Surrogate-model predictions

| Formula | Functional | Remark | Work of separation [J/m²] |
|---|---|---|---|
| tetragonal CuAu(110)/orthorhombic ZnGeN2(100) junction | estimated r²SCAN+rVV10 | this method failed a lab check: work of separation | 1.96 |
| hexagonal Hf5Si3(0001)/hexagonal Ru7B3(0001) junction | estimated r²SCAN+rVV10 | - | 5.66 |